ML estimates (not first-principles results).

1. antimonene monolayer on a Mo(111) electrode: ML-r²SCAN+rVV10 unrelaxed work of separation W_sep 4.08 J m-2